These calculated values have been blurred a little, so none is exact

h-BN (P63/mmc), Mg replacing a B atom; approximate HSE06; ε(0/-1) − E_V 1.9 eV
w-AlN, N vacancy with Ga on the Al sublattice as its nearest neighbour; approximate HSE06; association energy for Ga_Al(0) + v_N(0) → Ga_Al–v_N(0) 0.66 eV
baddeleyite (ZrO2), first-neighbour pair formed by the N-on-O substitution and Hf substituting for Zr; approximate HSE06; +4/+2 level relative to the VBM 1.55 eV
zinc-blende GaP, O on P's site next to O on P's site; approximate HSE06; fixed-charge binding energy (q = -2) 0.7 eV
HfZrO4 (Pc), Al on Hf's site next to Si on Hf's site, an ordered alloy; approximate HSE06; binding energy associated with Al_Hf(0) + Si_Hf(0) → Al_Hf–Si_Hf(0) 0.78 eV
monoclinic HfO2, La_Hf-H_i complex; approximate HSE06; binding energy in the neutral charge state 4.93 eV
wurtzite GaN, vacancy of Ga next to interstitial F; approximate HSE06 (remark: v_Ga–F_i(-4) may not be converged; v_Ga–F_i can rearrange into a lower defect); transition level above valence band (-2/-4) 2.6 eV
alpha-Al2O3 (R-3c), Ga-on-Al substitution and F substituting for O side by side; approximate HSE06; binding energy (positive if they attract) (between neutral defects) 1.69 eV
In2O3 (Ia-3), +1 state of the interstitial K atom, bixbyite; approximate r2SCAN; hopping barrier for long-range diffusion (in all three dimensions) 1.97 eV
diamond cubic Si (Fd-3m), B_Si substitutional defect in the first coordination shell of substitutional Sb on the Si site; approximate HSE06; binding energy in the neutral charge state 1.5 eV
SiO2 (P3221), +2 state of Pt_int, α-quartz; approximate r2SCAN; migration energy (along [0 0 1]) 0.59 eV
zinc-blende AlAs, C-on-As substitution paired with C on the As sublattice at nearest-neighbour distance; approximate HSE06 (remark: at or just beyond a band edge in HSE06); location of ε(-1/-2) above the valence band edge 0 eV
Si2N2O (Cmc21), substitutional N on the O site as a nearest neighbour of substitutional Al on the Si site; approximate HSE06; ε(-1/-2) referenced to the valence band edge 3.81 eV
InP, Be atom at an interstitial site with charge +2, zinc-blende; approximate r2SCAN; migration enthalpy (in all three dimensions) 1.03 eV
β-Si3N4 (P63/m), nearest-neighbour configuration of O at an interstitial site and the V_Si defect; approximate HSE06 (remark: v_Si–O_i(+2) can rearrange into a lower defect; v_Si–O_i(0) can rearrange into a lower defect; v_Si–O_i can rearrange into a lower defect); ε(+2/0) referenced to the valence band edge 0.59 eV
SiC (F-43m), vacancy-assisted Bi on Si sites (with V_Si) with charge 0, 3C, unpaired electrons: 1; approximate r2SCAN (remark: The lowest form's or the saddle's largest moves, in the smaller cell and then in HSE06, add up to over 0.8 Å, so HSE06's value is less sure); energy barrier for diffusion (excluding formation) (in all three dimensions) 4.67 eV